AuPO3 (space group P21/c) by ML-HSE06 with spin-orbit coupling where it matters, over all directions → average electron effective mass 0.8 m0
Na3PdH5 (space group P4/mbm) by ML-r²SCAN → average electron effective mass 0.7 m0
CuOs2F12 (space group Pbca) by ML-r2SCAN+U+rVV10 → average electron effective mass 20 m0
TiMn6Ag3Te3O24 (space group P-1) by ML-r2SCAN+U → average electron effective mass 2.6 m0
tetragonal V₄Tl₉RbCl₂₄ (space group P4/nnc) by ML-r2SCAN+U+rVV10 → average electron effective mass 15 m0
tetragonal Cs₈Si₄GePb₃ (space group P4̄2c) by ML-r²SCAN → average electron effective mass 0.9 m0
tetragonal Ni₃Al₄NdO₁₃ (space group I4/mmm) by ML-HSE06 → average electron effective mass 1.7 m0
tetragonal Rb₂N₃I (space group P4/mbm) by ML-r²SCAN → average electron effective mass 0.7 m0
orthorhombic ordered SnTe₀.₁₂₅Se₀.₇₅S₀.₁₂₅ (space group Pmn2₁) by ML-r2SCAN+rVV10 → average electron effective mass 0.3 m0
monoclinic Bi₃Ag₄AsSe₄O₄ (space group Pm) by ML-r²SCAN → average electron effective mass 0.3 m0
orthorhombic HgB₂O₄ (space group Pbcn) by ML-r²SCAN → average electron effective mass 0.7 m0
monoclinic LaAc₂P₃O₁₂ (space group P2₁/c) by ML-r2SCAN+rVV10 → average electron effective mass 32 m0